Calculated results with some random noise added

Al on the Ga sublattice with Fe substituting for Ga as its nearest neighbour in monoclinic Ga2O3 was studied in approximate HSE06, where its transition level above valence band (0/-1) equals 3.84 eV.
Substitutional Sr on the La sublattice in rhombohedral LaAlO3 (space group R-3c) was studied in approximate HSE06, where its +1/0 ionization level above the VBM equals 0.53 eV.